Estimates, from a fitted model

# ML-estimated volume modulus [GPa]; ML-estimated Youngs modulus [GPa]; ML-estimated formation enthalpy [eV/atom]; ML-estimated atomic volume Ω [Å³ per atom]; ML-estimated coefficient of linear thermal expansion [10⁻⁶/K]
NaScPt₂F₁₂ 23.9 38.9 -2.37 13.65 21.8
TbMn₁₀Si₁₁ 163 280 -0.40 12.75 10.9
Ca2Ti3Ga2O11 137 177 -3.05 11.59 9.9
Pm3̄m Sc₀.₅Zr₀.₅F₃.₃ 58 104 -4.12 16.64 -2.9
IrPd 266 311 0.07 14.26 8.7
Mn(ClO₃)₂ 15.0 26.3 -0.40 15.40 36.3
R3̄ SiSnO₃ 27.9 79 -2.39 14.65 13.1
NbMo₆Pt₄N₃ 327 276 -0.41 13.20 7.9
Al₀.₆Pt₃.₄ 264 210 -0.40 14.78 9.7
Fm3̄m Rb₂SI₆ 13.6 16.5 -0.68 40.0 40.3
Ni₀.₂₅Ti₀.₉₅Tb₀.₀₅S₂ 74 107 -1.40 17.61 13.6
RbEu(CoAs)₄ 46.9 81 -0.54 19.02 18.6
In0.22Fe0.78HO2 140 156 -1.47 9.16 10.7
InO 93 77 -1.59 17.51 8.9
ZrAlPd 143 157 -0.82 17.44 10.7
YSe13 18.5 26.1 -0.27 27.7 22.2
EuBPb 53 82 -0.43 22.4 14.8
ErGeMo 120 165 -0.60 19.23 9.4
Ru₀.₇Mn₀.₃ 235 329 -0.04 13.44 9.2
Ti₀.₄Nb₀.₆ 138 77 -0.03 17.79 8.9
Ca3Sn3Al2O12 156 211 -2.83 11.81 7.5
P2₁/c SnB₂O₅ 191 289 -2.37 8.94 6.3
Nb2GeN 224 267 -0.81 13.70 8.3
BaAg₃I₅ 17.6 18.8 -0.90 35.7 27.5